Machine-learning estimates, not calculations

Task: estimate the surrogate r2SCAN+rVV10 result for Fd-3m CoAl2O4(111) on C2/m NiPS3(001).
Answer: work of interfacial separation 0.65 J/m²

Task: estimate the surrogate r2SCAN+rVV10 result for Pm-3m ScPt3(111) on R-3 NaBiO3(0001) (remark: this method failed a lab check: work of separation).
Answer: work of interfacial separation 3.54 J/m²

Q: What does surrogate r2SCAN+rVV10 give for the tetragonal Ni3P(110)/half-Heusler DyNiSb(100) interface (remark: this method failed a lab check: work of separation)?
A: The work of interfacial separation is 2.43 J/m².

Q: What does surrogate r2SCAN+rVV10 give for the tetragonal TiH2(112)/rhombohedral NiS(11-20) interface?
A: The work of interfacial separation is 1.93 J/m².

Task: estimate the surrogate r2SCAN+rVV10 result for the tetragonal Hf3Ge2(100)/rock-salt LiF(100) interface (remark: this method failed a lab check: work of separation).
Answer: work of interfacial separation 0.77 J/m²

Q: What does surrogate r2SCAN+rVV10 give for the orthorhombic Mo2C(010)/paraelectric BaAl2O4(0001) interface (remark: this method failed a lab check: work of separation)?
A: The work of interfacial separation is 2.18 J/m².

Q: What does surrogate r2SCAN+rVV10 give for the rhombohedral ScBO3(10-14)/tetragonal CdAs2(110) interface?
A: The work of interfacial separation is 0.49 J/m².

Q: What does surrogate r2SCAN+rVV10 give for Fm-3m Pd(111) on P63mc MgTe(10-10) (remark: this method failed a lab check: work of separation)?
A: The work of interfacial separation is 1.54 J/m².